Crystal & Symmetry & Functional & K0 [GPa] \\
\hline
Nd3Se2N2 & C2/m & ML-r²SCAN & 69 \\
Sb4VCo5 & P4/mmm & ML-r²SCAN & 111 \\
NiSeTe & P4/nmm & ML-r²SCAN & 59 \\
TbMn3Ti4O12 & Im-3 & ML-r²SCAN & 214 \\
LiBaGa3N4 & P2/m & ML-r²SCAN & 126 \\
Ca2Ta7AuO11 & R-3m & ML-r²SCAN & 205 \\
GeIn5S7 & P41212 & ML-r²SCAN+rVV10 & 56 \\
Si3AgTa2 & P4/mmm & ML-r²SCAN & 170 \\
Al10Sn2P7 & I-4m2 & ML-r²SCAN & 76 \\
IrZr2Te6 & Pnma & ML-r²SCAN & 27.7 \\
Ag3Ge3W2 & R32 & ML-r²SCAN & 141 \\
KTlIn2TeS3 & C2/c & ML-r²SCAN+rVV10 & 26.6 \\
Ti2Ta2WN6 & C2/m & ML-r²SCAN & 292 \\
ScLi3 & Pnma & ML-r²SCAN & 22.2 \\
Zr2Ta7In2N3 & P4/n & ML-r²SCAN & 199 \\
K3Eu3Fe8Co13P13 & Cmmm & ML-r²SCAN & 74 \\